Surrogate-model predictions

ML-estimated HSE06 hybrid DFT predicts that a Be interstitial defect next to an O-on-Zr antisite (Be<sub>i</sub>–O<sub>Zr</sub>) in monoclinic zirconia has an E<sub>bind</sub> for O<sub>Zr</sub>′′ + Be<sub>i</sub><sup>••</sup> → (O<sub>Zr</sub>-Be<sub>i</sub>)<sup>×</sup> (isolated defects minus complex) of 2.79 eV. ML-estimated HSE06 hybrid DFT predicts that a substitutional Ti impurity at the Zn site next to a substitutional Si impurity at the Ga site (TiZn–SiGa) in IGZO (InGaZnO<sub>4</sub>) [P2/m] (an ordered alloy) has an E<sub>bind</sub> for E<sub>F</sub> at midgap (isolated defects minus complex) of -0.48 eV. ML-HSE06 hybrid DFT predicts that a substitutional Pt impurity at the Si site next to a substitutional La impurity at the Si site (PtSi–LaSi) in 3C-silicon carbide has an E<sub>bind</sub> for La<sub>Si</sub><sup>•</sup> + Pt<sub>Si</sub><sup>×</sup> → (La<sub>Si</sub>-Pt<sub>Si</sub>)<sup>•</sup> (isolated defects minus complex) of 0.65 eV. estimated HSE06 hybrid DFT predicts that a C interstitial defect next to a substitutional Se impurity at the Te site (C<sub>i</sub>–Se<sub>Te</sub>) in zinc-blende cadmium telluride has an E<sub>bind</sub> for neutral pair from neutral constituents (isolated defects minus complex) of 0.38 eV. ML-predicted HSE06 hybrid DFT gives N on O's site next to Ni on Be's site in wurtzite BeO [P63mc] an E<sub>bind</sub> for E<sub>F</sub> at the CBM (isolated defects minus complex) of -0.97 eV. ML-HSE06 hybrid DFT gives a substitutional I impurity at the O site next to a substitutional B impurity at the Si site (IO–BSi) in low quartz (silica) an E<sub>bind</sub> for E<sub>F</sub> at the VBM (isolated defects minus complex) of 3.1 eV. ML-HSE06 hybrid DFT gives a Cr interstitial defect next to a substitutional Si impurity at the Ga site (Cr<sub>i</sub>–Si<sub>Ga</sub>) in cubic gallium arsenide an E<sub>bind</sub> for Si<sub>Ga</sub><sup>•</sup> + Cr<sub>i</sub><sup>×</sup> → (Si<sub>Ga</sub>-Cr<sub>i</sub>)<sup>•</sup> (isolated defects minus complex) of 0.2 eV. surrogate HSE06 hybrid DFT predicts that Hf on Ga's site next to Mg on Ga's site in wurtzite GaN [P63mc] has an E<sub>bind</sub> for neutral pair from neutral constituents (isolated defects minus complex) of 3.61 eV. ML-HSE06 hybrid DFT gives Sb on Si's site next to Se on Si's site in diamond cubic Si [Fd-3m] an E<sub>bind</sub> for Sb<sub>Si</sub><sup>•</sup> + Se<sub>Si</sub><sup>×</sup> + e⁻ → (Sb<sub>Si</sub>-Se<sub>Si</sub>)<sup>×</sup> (isolated defects minus complex) of 0.78 eV. ML-HSE06 hybrid DFT predicts that a substitutional Y impurity at the Sn site next to a substitutional La impurity at the Sn site (YSn–LaSn) in tetragonal rutile tin dioxide has an E<sub>bind</sub> for La<sub>Sn</sub>′ + Y<sub>Sn</sub>′ → (La<sub>Sn</sub>-Y<sub>Sn</sub>)′′ (isolated defects minus complex) of -0.33 eV. ML-predicted HSE06 hybrid DFT gives a substitutional Se impurity at the O site next to a substitutional Al impurity at the Hf site (SeO–AlHf) in monoclinic hafnium oxide an E<sub>bind</sub> for Al<sub>Hf</sub>′ + Se<sub>O</sub><sup>••</sup> → (Al<sub>Hf</sub>-Se<sub>O</sub>)<sup>•</sup> (isolated defects minus complex) of 2.2 eV. ML-HSE06 hybrid DFT predicts that a Cr interstitial defect next to a substitutional Ga impurity at the Ce site (Cr<sub>i</sub>–Ga<sub>Ce</sub>) in fluorite ceria has an E<sub>bind</sub> for neutral pair from neutral constituents (isolated defects minus complex) of 3.71 eV. ML-estimated HSE06 hybrid DFT predicts that Ca on Zr's site next to Na on Si's site in ZrSiO4 [I41/amd] has an E<sub>bind</sub> for Ca<sub>Zr</sub>′′ + Na<sub>Si</sub>′′ → (Ca<sub>Zr</sub>-Na<sub>Si</sub>)′′′′ (isolated defects minus complex) of -0.85 eV. estimated HSE06 hybrid DFT gives a vanadium interstitial defect next to a substitutional Nb impurity at the Ti site in rutile titanium dioxide an E<sub>bind</sub> for neutral pair from neutral constituents (isolated defects minus complex) of 0.29 eV. ML-predicted HSE06 hybrid DFT gives a substitutional Ti impurity at the B site next to a substitutional C impurity at the N site (TiB–CN) in h-boron nitride an E<sub>bind</sub> for neutral pair from neutral constituents (isolated defects minus complex) of 2.41 eV. ML-estimated HSE06 hybrid DFT gives an O-site vacancy next to a substitutional Na impurity at the Al site (VO–NaAl) in corundum (alumina) an E<sub>bind</sub> for E<sub>F</sub> at the CBM (isolated defects minus complex) of 0.17 eV.